Estimates for ideal, clean interfaces

estimated r2SCAN+rVV10 gives RuAl (110) [Pm-3m] on top of BiVO4 (110) [C2/c] (remark: this method failed a lab check: work of separation) a work of separation per unit area of 1.4 J/m2. estimated r2SCAN+rVV10 gives Ta2Se (001) [P4/nmm] on top of Ho (10-11) [P63/mmc] a work of separation per unit area of 1.6 J/m2. estimated r2SCAN+rVV10 gives WB (112) [I41/amd] on top of Co2FeAl (110) [Fm-3m] a work of separation per unit area of 4.1 J/m2. estimated r2SCAN+rVV10 predicts that Al (111) [Fm-3m] on top of ZrRh3 (111) [Pm-3m] has a work of separation per unit area of 4.8 J/m2. estimated r2SCAN+rVV10 predicts that SrRuO3 (010) [Pnma] on top of YSb (100) [Fm-3m] has a work of separation per unit area of 2.6 J/m2. estimated r2SCAN+rVV10 gives I41/amd Mo2N(100) on Pm-3m SrTl(110) a work of separation per unit area of 1.9 J/m2. estimated r2SCAN+rVV10 gives YGe (001) [Cmcm] on top of Si3Ge (210) [P-4m2] [diamond structure (310)] (remark: this method failed a lab check: work of separation) a work of separation per unit area of 2 J/m2. estimated r2SCAN+rVV10 predicts that RuP2 (010) [Pnnm] on top of MgTiO3 (0001) [R-3] has a work of separation per unit area of 0.5 J/m2. estimated r2SCAN+rVV10 predicts that Ibam SiS2(110) on Fm-3m K2SiF6(110) has a work of separation per unit area of 0.2 J/m2. estimated r2SCAN+rVV10 gives Ca (001) on top of B-terminated HfB2 (0001) (remark: this method has passed no lab check, and failed one on pairs that react) an interface separation energy of 3.6 J/m2. estimated r2SCAN+rVV10 gives Ir2Si (001) [Pnma] on top of Cu6Sn5 (110) [C2/c] a work of separation per unit area of 2.9 J/m2. estimated r2SCAN+rVV10 gives P6/mmm YCo5(0001) on P6/mmm TaB2(0001) a work of separation per unit area of 5.1 J/m2. estimated r2SCAN+rVV10 predicts that Pbam Ti9Se2(010) on Fm-3m YN(100) (remark: this method failed a lab check: work of separation) has a work of separation per unit area of 1.9 J/m2. estimated r2SCAN+rVV10 predicts that YPt2 (100) [Fd-3m] on top of Er (10-10) [P63/mmc] has a work of separation per unit area of 3.7 J/m2. estimated r2SCAN+rVV10 gives Fd-3m LaNi2(110) on P63/mmc Cr2AlC(10-10) a work of separation per unit area of 2.8 J/m2. estimated r2SCAN+rVV10 predicts that Pt2Ge (10-11) [P-62m] on top of Co (100) [Fm-3m] has a work of separation per unit area of 3.6 J/m2. estimated r2SCAN+rVV10 gives F-43m BAs(111)A on P63/mmc Sc2O2S(0001) a work of separation per unit area of 1.8 J/m2. estimated r2SCAN+rVV10 predicts that Ni2Ge (100) [Pnma] on top of MnIr (112) [P4/mmm] has a work of separation per unit area of 3.8 J/m2. estimated r2SCAN+rVV10 gives WP2 (010) [Cmc21] on top of Nb3S4 (10-10) [P63/m] a work of separation per unit area of 1.6 J/m2. estimated r2SCAN+rVV10 gives R32 Ni3S2(10-11) on Fm-3m YSe(100) a work of separation per unit area of 1.8 J/m2. estimated r2SCAN+rVV10 gives ThRh3 (110) [Pm-3m] on top of Ti (10-10) [P63/mmc] a work of separation per unit area of 5.7 J/m2. estimated r2SCAN+rVV10 gives Mo2N (101) [I41/amd] on top of TbTe (100) [Fm-3m] a work of separation per unit area of 2.7 J/m2. estimated r2SCAN+rVV10 predicts that NiSb (0001) [P63/mmc] on top of SrS2 (112) [I4/mcm] (remark: this method failed a lab check: work of separation) has a work of separation per unit area of 1.7 J/m2. estimated r2SCAN+rVV10 predicts that PdCoO2 (01-15) [R-3m] on top of CsGeI3 (11-20) [R3m] (remark: this method failed a lab check: work of separation) has a work of separation per unit area of 0.9 J/m2. estimated r2SCAN+rVV10 predicts that ZrH2 (112) [I4/mmm] on top of Cu15Si4 (110) [I-43d] has a work of separation per unit area of 3.2 J/m2. estimated r2SCAN+rVV10 predicts that ZrO2 (100) [P42/nmc] on top of SrF2 (110) [Fm-3m] has a work of separation per unit area of 1.1 J/m2. estimated r2SCAN+rVV10 gives P4/mmm NbIr(101) on Fm-3m Pd(111) a work of separation per unit area of 5 J/m2. estimated r2SCAN+rVV10 gives MoP (0001) [P-6m2] on top of Hf2Si (101) [I4/mcm] a work of separation per unit area of 4.3 J/m2. estimated r2SCAN+rVV10 predicts that LaGa2 (0001) [P6/mmm] on top of Rb2TeCl6 (111) [Fm-3m] (remark: this method failed a lab check: work of separation) has a work of separation per unit area of 2.8 J/m2. estimated r2SCAN+rVV10 predicts that Ta(110) on MgF2(100) (rutile structure) (remark: this method failed a lab check: a work of adhesion's change between two substrates) has an interface separation energy of 0.7 J/m2. estimated r2SCAN+rVV10 predicts that Mn2Au (001) [I4/mmm] on top of HfGeO4 (103) [I41/a] (remark: this method failed a lab check: work of separation) has a work of separation per unit area of 2.5 J/m2. estimated r2SCAN+rVV10 gives SrMg (111) [Pm-3m] on top of ThSe (100) [Fm-3m] a work of separation per unit area of 0.9 J/m2.